Machine-learning estimates (not first-principles results):

- SmIr4Mg (space group F-43m): ML-DFT (r2SCAN) (remark: 4f levels left out) estimated band-gap energy 0.00 eV
- NaAl₅Ge (001) (space group P4/nmm, #129): ML-r2SCAN+rVV10 γ_surf 0.39 J/m^2
- YSn₂ (space group R-3m, #166): ML-r2SCAN, from the Fermi surface average plasma frequency ωp 3.73 eV
- In in Al at 400 K: ML-DFT (r2SCAN) GB segregation free energy -0.52 eV
- Nd₄Si₂PtO₁₂ (001) (space group P2/m, #10), from the bulk band edges: ML-hybrid DFT (HSE06) (remark: 4f levels left out) VBM depth below vacuum 6.41 eV
- KNbO₃/PbZr₀.₇₅Sn₀.₂₅O₃ heterojunction on a (001) NdScO₃ substrate: an ML model of a dielectric-dependent hybrid + SOC (remark: this method failed a lab check) valence band discontinuity ΔEv (positive if higher in KNbO₃) -0.62 eV
- CaSnN₂ (0001) (space group R-3m, #166), from the bulk band edges: ML-hybrid DFT (HSE06) VBM depth below vacuum 2.94 eV
- Sn2AsNO8F2 (space group C2/c): ML-DFT (r2SCAN) static dielectric constant 7.4
- TaNi5Ag2 (space group I4/mmm): ML-DFT (r2SCAN) estimated band-gap energy 0.00 eV
- CaPb₃ on top of InGaP₂ (001): ML-r2SCAN with HSE06 band edges (remark: this method failed a lab check) n-type barrier height 0.67 eV
- Ti6IrSn (space group P1): ML-DFT (r2SCAN) resistivity ρ at 300 K 169 μΩ·cm
- Mo₉Sn₃N₂ (10-10) (space group P-3m1, #164): ML-r2SCAN+rVV10 γ_surf 2.03 J/m^2